Approximate values: calculated results with some random noise added.

The approximate dielectric-dependent hybrid + spin-orbit coupling prediction for the hole barrier from β-Ga2O3 into β-Al1.25In0.25Ga0.5O3 of β-Ga2O3/β-Al1.25In0.25Ga0.5O3 on β-Ga2O3(−201) (remark: this method failed a lab check: barrier for holes) is 0.06 eV.
The value we adopt for the approximate DFT (r2SCAN) barrier to migration along the (0 0 1) plane of Si migration by the vacancy mechanism in Al2O3 (R-3c, corundum, on Al's site, paired with a vacancy of Al, charge -2) is 2.3 eV.
System: the C-N pair (C_As–N_As) in ZB gallium arsenide; functional: approximate hybrid DFT (HSE06); association energy (positive means attraction) for (C_As–N_As)′ from C_As′ + N_As^×: -0.1 eV.
For reference, the approximate r²SCAN+rVV10 with HSE06 band edges electron barrier from ScF3 into B for B(11-20) [R-3m] grown on ScF3(110) [Pm-3m] is 0.43 eV.
In this work, the electron barrier from ZnIn2Se4 into Mg2SiO4 for Mg2SiO4(101) [Pnma] grown on ZnIn2Se4(100) [I-4] at the approximate r²SCAN+rVV10 with HSE06 band edges level is 3.23 eV.
The approximate r²SCAN (VASP, on a learned potential's structure, cutoff ev: 450, mesh ang: 32, semicore: True) segregation energy normalised per defect for the Mo Σ11(113) grain boundary with C at interstitial site 2 is -1.4 eV.
Q: What is the approximate hybrid DFT (HSE06) metastable (0/-1) CTL below the CBM for O on N's site in wurtzite AlN (P63mc)? A: about 0.9 eV.
Here the barrier to migration along the (0 0 1) plane for Zr_i migration in gallium nitride (P63mc, wurtzite, net charge +4) (remark: In r2SCAN a form with the displaced host atom further from the guest, or the host further rearranged, lies up to 0.2 eV below the lowest compact form) is given by approximate DFT (r2SCAN) as about 0.83 eV.
This section concerns the Li-vacancy pair (Li_Ga–V_O) in beta-gallium oxide, whose association energy (positive means attraction) for neutral defects in approximate hybrid DFT (HSE06) is about 5.4 eV.
Checked the approximate r²SCAN with HSE06 band edges hole barrier height for the PtBi2/Ge(111) interface (remark: this method failed its lab check) and got about -0.27 eV.
With approximate PBE0, the association energy (positive means attraction) for (Mg_Hf–Y_Hf)′′′ from Mg_Hf′′ + Y_Hf′ for Mg on Hf's site next to Y on Hf's site in monoclinic HfO2 (P21/c) is -0.3 eV.
According to approximate r²SCAN (VASP, relaxed), the electron Schottky barrier shift Δφ_Bn for B substituting for Si in atomic plane 1 of the interface between amorphous Ti0.33(Si,Ge)0.67 and Si0.5Ge0.5 (site 1, coordinated by 1 Ge and 3 Si, sample 3) equals about 0.50 eV.
For Ca on Ga's site next to Fe on Ga's site in beta-Ga2O3 (C2/m), the (0/-1) CTL above the VBM at the approximate DFT (r2SCAN) level of theory is about 1.0 eV.
With the approximate DFT (r2SCAN) functional, the partition energy ΔE_part (GaP − Si) for interstitial O at the GaP/Si(001) interface (1.69×10¹⁴ per cm²) works out to about 1.32 eV.
The approximate HSE06 + spin-orbit coupling value of the impurity segregation energy from the bulk for Al substituting for Si in atomic layer 2 of the interface between amorphous Ti0.50Si0.50 and Si (site 1, coordinated by 1 Ti and 4 Si, sample 7) is -1.15 eV.
For the (0/-1) CTL below the CBM for the Mg-Na pair (Mg_Zn–Na_Zn) in wurtzite zinc oxide (remark: a level of Mg_Zn–Na_Zn(0) may be missing), the approximate hybrid DFT (HSE06) value is 2.79 eV.
For the ΔE_seg (bulk Si → interface) of an interfacial Zn_Ge or Zn_Si defect in the Si0.75Ge0.25/Si(001) heterostructure (0.84×10¹⁴ per cm²) (remark: the alloy is an ordered stand-in), approximate DFT (r2SCAN) yields about -0.25 eV.
In approximate DFT (r2SCAN), the diffusion activation energy Q associated with diffusion of the Re_Ir-V_Ir complex in iridium (Fm-3m, fcc) is 4.8 eV.
